{"compound": "1L-WSi2N4 in contact with Ru(10-11)", "method": "ML-r²SCAN+rVV10 with HSE06 band edges", "remark": "this method failed a lab check", "electron barrier [eV]": 0.61}
{"compound": "monolayer PtTe2 on CuZn(110)", "method": "ML-r²SCAN+rVV10 with HSE06 band edges", "remark": "this method failed a lab check", "electron barrier [eV]": 0.75}
{"compound": "1L-Bi2Te3 in contact with TaS2", "method": "ML-r²SCAN+rVV10 with HSE06 band edges", "remark": "this method failed a lab check", "electron barrier [eV]": 0.51}
{"compound": "1L-PdSe2 in contact with NbSe2", "method": "ML-r²SCAN+rVV10 with HSE06 band edges", "remark": "this method failed a lab check", "electron barrier [eV]": 1.71}
{"compound": "1L-HfSe2 in contact with WSi2(110)", "method": "ML-r²SCAN+rVV10 with HSE06 band edges", "remark": "this method failed a lab check", "electron barrier [eV]": 0.24}
{"compound": "1L-PbI2 in contact with HfSiS", "method": "ML-r²SCAN+rVV10 with HSE06 band edges", "remark": "this method failed a lab check", "electron barrier [eV]": 0.48}
{"compound": "1L-SnS2 in contact with Rh(111)", "method": "ML-r²SCAN+rVV10 with HSE06 band edges", "remark": "this method failed a lab check", "electron barrier [eV]": 0.43}
{"compound": "1L-PtSe2 in contact with NbC(100)", "method": "ML-r²SCAN+rVV10 with HSE06 band edges", "remark": "this method failed a lab check", "electron barrier [eV]": 0.55}